Surrogate-model predictions

{"formula": "BN", "case": "interstitial Cr atom [+2], zinc-blende", "xc": "estimated r2SCAN", "hopping barrier for long-range diffusion [eV]": 2.4}
{"formula": "bulk 2H-WSe2", "case": "Br_int^-1", "xc": "ML-predicted HSE06", "rate-limiting migration barrier [eV]": 1.27}
{"formula": "HfO2", "sg": "Pca21", "case": "+2 state of diffusing Ru interstitials, polar orthorhombic", "xc": "estimated r2SCAN", "kinetic barrier to long-range diffusion [eV]": 3.21}
{"formula": "ZnSe", "sg": "F-43m", "case": "-2 state of Nb_Zn bound to a nearest-neighbour Zn vacancy, zinc-blende", "xc": "ML-estimated r2SCAN", "long-range migration barrier [eV]": 1.63}
{"formula": "rhombohedral LaAlO3", "case": "Br_int in charge state -1", "xc": "surrogate r2SCAN", "rate-limiting migration barrier [eV]": 1.21}
{"formula": "YOF", "case": "interstitial Ta atom in the +5 charge state, rhombohedral", "xc": "surrogate r2SCAN", "migration barrier [eV]": 2.65}
{"formula": "CaF2", "sg": "Fm-3m", "case": "interstitial gold diffusion, fluorite-type, charge +1", "xc": "estimated r2SCAN", "migration energy [eV]": 1.02}
{"formula": "GaP", "case": "mobile interstitial Hf carrying total charge +2, zinc-blende", "xc": "estimated r2SCAN", "migration barrier [eV]": 1.69}
{"formula": "Si", "case": "Ru interstitial with charge +2, diamond-cubic", "xc": "estimated r2SCAN", "migration barrier [eV]": 1.27}
{"formula": "CdTe", "case": "interstitial P in charge state 0, zinc-blende", "xc": "ML-estimated r2SCAN", "migration enthalpy [eV]": 0.55}
{"formula": "ZrO2", "case": "substitutional S on the O sublattice diffusing with a O vacancy in charge state -2, tetragonal", "xc": "ML-estimated r2SCAN", "kinetic barrier to long-range diffusion [eV]": 3.01}
{"formula": "Sc2O3", "sg": "Ia-3", "case": "S migration by the interstitial mechanism, bixbyite, charge 0", "xc": "surrogate r2SCAN", "migration barrier [eV]": 1.43}
{"formula": "BAs", "case": "B-site Mo with an adjacent B vacancy carrying total charge -1, zinc-blende", "xc": "ML-predicted r2SCAN", "migration energy [eV]": 3.63}
{"formula": "GaN", "case": "Te interstitial with charge +2, wurtzite", "xc": "ML-predicted HSE06", "migration barrier [eV]": 1.18}
{"formula": "ZnS", "sg": "F-43m", "case": "interstitially diffusing Se in the -2 charge state, zinc-blende", "xc": "ML-estimated r2SCAN", "migration barrier [eV]": 1.06}
{"formula": "NiSi2", "sg": "Fm-3m", "case": "I migration by the vacancy mechanism, fluorite-type, on Ni's site, paired with a vacancy of Ni", "xc": "estimated r2SCAN", "energy barrier for diffusion (excluding formation) [eV]": 2.88}
{"formula": "Ir", "case": "Ba_Ir–V_Ir complex, fcc", "xc": "estimated r2SCAN", "migration barrier [eV]": 2.95}
{"formula": "In2O3", "sg": "Ia-3", "case": "+3 state of Bi interstitial, bixbyite", "xc": "ML-HSE06", "kinetic barrier to long-range diffusion [eV]": 1.54}
{"formula": "TiN", "case": "Ru_N with a neighbouring V_N, rock-salt", "xc": "estimated r2SCAN", "kinetic barrier to long-range diffusion [eV]": 3.76}
{"formula": "LiTaO3", "case": "interstitial Lu atoms carrying total charge +3, rhombohedral", "xc": "surrogate r2SCAN", "activation energy for migration [eV]": 3.22}
{"formula": "zinc-blende ZnTe", "case": "interstitial Sn carrying total charge 0", "xc": "ML-HSE06", "energy barrier for diffusion (excluding formation) [eV]": 0.81}
{"formula": "SiO2", "case": "mobile interstitial B in the +1 charge state, α-quartz", "xc": "estimated r2SCAN", "migration barrier [eV]": 1.69}
{"formula": "hafnon, HfSiO4", "case": "Ta_i with charge +1", "xc": "surrogate r2SCAN", "hopping barrier for long-range diffusion [eV]": 0.75}
{"formula": "litharge-type SnO", "case": "Ta_int^+1", "xc": "ML-r2SCAN", "hopping barrier for long-range diffusion [eV]": 1.26}